Surrogate-model predictions

formula	space group	case	method	result
4H-SiC	P63mc	As on C's site next to a vacancy of Si	estimated HSE	pair binding energy ((As_{C}–v_{Si}) (q = -1) formed from As_{C} (q = +1) + v_{Si} (q = -2), energy released on pairing) 3.68 eV
β-gallia	C2/m, No. 12	Fe on the Ga site next to C on the O site	ML-predicted HSE	pair binding energy ((C_{O}–Fe_{Ga}) (q = 0) formed from C_{O} (q = 0) + Fe_{Ga} (q = 0), energy released on pairing) 0.02 eV